formula; space group; method; static dielectric constant
triclinic Nb4VO12 (niobium vanadium oxide); P1; ML-r2SCAN+U+rVV10, with HSE06's ε∞; 36
monoclinic Hf2Co2O7 (hafnium cobalt oxide); P21/m; ML-HSE06 hybrid DFT; 16
monoclinic Li4Ba3Ge2N6; C2/m; ML-r2SCAN meta-GGA; 24
orthorhombic NaV3HgO7 (sodium vanadium mercury oxide); Ibam; ML-r2SCAN meta-GGA; 10